Estimates for ideal, clean interfaces

{"formula": "Cu₃Sn(001) [Pmmn] grown on ScSb(100) [Fm3̄m]", "xc": "ML-r2SCAN+rVV10", "work of separation [J/m²]": 1.04}
{"formula": "NbSe₂(0001) [P6₃/mmc] grown on TaSb₂(001) [C2/m]", "xc": "ML-r2SCAN+rVV10", "work of separation [J/m²]": 1.69}
{"formula": "Zr₂InN(0001) [P6₃/mmc] grown on BP(111)B [F4̄3m]", "xc": "ML-r2SCAN+rVV10", "remark": "this method failed a lab check: work of separation", "work of separation [J/m²]": 3.81}
{"formula": "SiSe₂(010) [Ibam] grown on PtP₂(100) [Pa3̄]", "xc": "ML-r2SCAN+rVV10", "work of separation [J/m²]": 0.45}